Surrogate-model predictions

formula; method; remark; work of separation [J/m²]
R3m NiS(022̄1) on Pm3̄n V₃Ge(110); surrogate r2SCAN+rVV10; -; 4.4
Fd3̄m LaRu₂(111) on P6₃/mmc Ti₂GaN(0001); surrogate r2SCAN+rVV10; -; 3.1
I4/mcm Ta₂Ni(101) on I4/mmm TiAl₃(101); surrogate r2SCAN+rVV10; -; 4.9
Pmmn RuB₂(110) on Fm3̄m Rh(100); surrogate r2SCAN+rVV10; -; 4.9
P-3m1 PtSe2(0001) on Fm-3m PbSe(111); surrogate r2SCAN+rVV10; this method failed a lab check: work of separation; 0.3
Pm-3m FeRh(111) on R-3m MoB2(10-11); surrogate r2SCAN+rVV10; -; 4.4
P6₂22 NbGe₂(0001) on P6₃/mmc Cr₂AlC(0001); surrogate r2SCAN+rVV10; -; 5.1
P6₃/mmc Mg(101̄0) on Fm3̄m LaH₂(111); surrogate r2SCAN+rVV10; -; 1.1
Im3̄m Nb(110) on P3̄m1 La₂O₃(0001); surrogate r2SCAN+rVV10; this method failed a lab check: work of separation; 1.6
P3̄m1 ZrTe₂(0001) on Fd3̄m C(111); surrogate r2SCAN+rVV10; this method failed a lab check: work of separation; 1
Au(001) on top of MgCO₃(101̄4); surrogate r2SCAN+rVV10; this method failed a lab check: a work of adhesion's change between two substrates; 0.5
P4/mmm Ba₂Nb₅O₉(001) on R3̄m KNdTe₂(101̄4); surrogate r2SCAN+rVV10; this method failed a lab check: work of separation; 0.8
P4₂/nmc ZrO₂(100) on Pm3̄m Na₃OCl(110); surrogate r2SCAN+rVV10; -; 1.7
I4/mmm MoSi₂(110) on F4̄3m ZnS(100); surrogate r2SCAN+rVV10; this method failed a lab check: work of separation; 1.2
P4/mbm Hf3Ge2(100) on Fm-3m BaS(100); surrogate r2SCAN+rVV10; this method failed a lab check: work of separation; 1.1
P6̄2m CaAgAs(101̄0) on Cmc2₁ Ag₂GeS₃(100); surrogate r2SCAN+rVV10; -; 1